GaPt5Zr in P4/mmm / ML-DFT-r2SCAN / cohesive energy with SOC: 5.73 eV per atom
Hf11N5P6Ta5 in Cmcm / ML-DFT-r2SCAN / cohesive energy with SOC: 6.86 eV per atom
Cu6NiS8Sn in F-43m / ML-DFT-r2SCAN / cohesive energy with SOC: 3.75 eV per atom
Bi2MgMnSe5 in Cmc21 / ML-r2SCAN+rVV10 / cohesive energy with SOC: 3.18 eV per atom
Sc6IrSb2 in P-62m / ML-DFT-r2SCAN / cohesive energy with SOC: 4.82 eV per atom
Ni3PdTe8 in C2/m / ML-DFT-r2SCAN / cohesive energy with SOC: 3.13 eV per atom
Fe5NbPd6 in Cmmm / ML-DFT-r2SCAN / cohesive energy with SOC: 4.65 eV per atom
Br16Cd9 in R-3 / ML-r2SCAN+rVV10 / cohesive energy with SOC: 2.24 eV per atom